| compound | space group | case | functional | remark | result |
|---|---|---|---|---|---|
| Ca6Zn3SiNi2 | P3m1 | - | ML-DFT-r2SCAN | - | plasma frequency 2.95 eV |
| Ni2CrO5La | Pbam, no. 55 | - | ML-r²SCAN+U and HSE06 | - | total (electronic + ionic) dielectric constant 16.0 |
| CaLa2HfO6 | R3 | La vacancy, in the growth that favours it most | ML-r²SCAN with HSE06 band edges | further charges may be stable | ΔH_f (E_F = E_VBM + E_g/2) -0.12 eV |
| BaCO3 | Pnma, no. 62 | migration of the Ba vacancy, ion charge: 2, path: the easiest | ML-HSE06 on a learned potential's paths | - | migration energy barrier 1.03 eV |